Machine-learning estimates, not calculations

{"formula": "Pnnm PtGe2(010) on P-3m1 ZrTe2(0001)", "xc": "estimated r2SCAN+rVV10", "work of separation W_sep [J m⁻²]": 0.48}